formula; system; method; remark; result
AlSb/In₀.₃₁₂₅Al₀.₆₈₇₅As₀.₈₁₂₅Sb₀.₁₈₇₅ heterojunction, (110) orientation, at the in-plane lattice constant of InP₀.₅Sb₀.₅; -; ML-HSE06 + spin-orbit coupling; this method failed a lab check; barrier height for electrons going from AlSb to In₀.₃₁₂₅Al₀.₆₈₇₅As₀.₈₁₂₅Sb₀.₁₈₇₅ -0.9 eV
FeB-type ZrGe; (Ge_Zr + Zr_Ge) defect complex, charge: 0; ML-DFT (r2SCAN); -; defect formation energy E_form of a closely spaced antisite pair 5.1 eV